# ML estimates (not calculations)

Formula & Space group & System & Theory & Remark & Result \\
\hline
LaH2 on 3C-SiC(001) & - & - & ML-r2SCAN with HSE06 band edges & this method failed a lab check & electron barrier height 0.44 eV \\
BaAlAgTe₂S₈ & Cc, #9 & - & ML-LDA & - & G 13.7 GPa \\
amorphous Si-Ca-B-O (cation ratio Si:Ca:B = 55:36:9) & - & - & ML-r2SCAN+rVV10 & a learned potential made the glass & Young's modulus of elasticity 65 GPa \\
I2Rh2AgZn5 & P4/mbm & Rh and Zn on each other's sites, charge: 0 & ML-r²SCAN & - & E_f (close antisite pair) 1.28 eV \\
RbAu(110) [Pm3̄m]/SiGe(110) [F4̄3m] junction & - & - & ML-r2SCAN+rVV10 with HSE06 band edges & - & VBM of RbAu relative to SiGe -0.40 eV \\
ordered Sn₀.₇₅Ge₀.₂₅S & R3m, #160 & - & ML-G0W0 with spin-orbit coupling & - & predicted bandgap energy 0.93 eV \\
Ba3InP3 & Cmce & - & ML-r2SCAN+rVV10 & - & effective mass of a hole (m*_h) 1.01 mₑ \\
Ti₃Ru₂OsP₃ & Pnma, #62 & (121)-oriented surface & ML-r2SCAN+rVV10 & - & work function 4.44 eV \\
BaCa₂MgBe₁₃Zn & Pm, #6 & (120)-oriented surface & ML-r²SCAN & - & work function 3.10 eV \\
amorphous Al₂O₃ with a crystalline MoW overlayer, interfacial oxygen 2 nm⁻² & - & - & ML-r²SCAN & a learned potential made the glass; this method failed a lab check & effective gate work function φ_m,eff 4.32 eV \\
Rb2CuVO4 & Cmc21 & - & ML-r²SCAN & - & K_0 31.3 GPa \\
Pt(111)–LiYF₄(101) interface & - & - & ML-r2SCAN+rVV10 with HSE06 band edges & - & electron barrier height 5.36 eV \\
Ca(111) on O-ended PdCoO2(0001) (delafossite structure) & - & - & ML-r2SCAN+rVV10 & this method failed a lab check & work of separation (WoS) 4.29 J/m^2 \\
amorphous S55La27Mg18 oxide & - & - & ML-r²SCAN & a learned potential made the glass & predicted energy gap including band tails 4.22 eV \\
amorphous Al₂O₃ with a crystalline Lu overlayer & - & - & ML-r²SCAN & a learned potential made the glass; this method failed a lab check & effective gate work function φ_m,eff 3.32 eV \\
amorphous Ge13Te56S31 & - & - & ML-r2SCAN+rVV10 & a learned potential made the glass & Young's modulus of elasticity 18.2 GPa \\